Estimated by a model fitted to DFT

At the ML-r2SCAN+rVV10 level, NiAl(110) on a WO3(−101) substrate (remark: this method failed a lab check: a work of adhesion's change between two substrates) shows an ideal work of separation (W_sep) of 0.96 J m⁻².

According to ML-r2SCAN+rVV10, a Pnma PdSi(101)/Pbam Ca2SnO4(010) stack (remark: this method failed a lab check: work of separation) has a separation work of 1.54 J m⁻².

According to ML-r2SCAN+rVV10, an Im-3m Cs(110)/P4/mbm Hf3Ge2(110) stack has a separation work of 0.91 J m⁻².

At the ML-r2SCAN+rVV10 level, an I41/amd Sn(101)/F-43m ZnS(111)B stack (remark: this method failed a lab check: work of separation) shows a separation work of 0.84 J m⁻².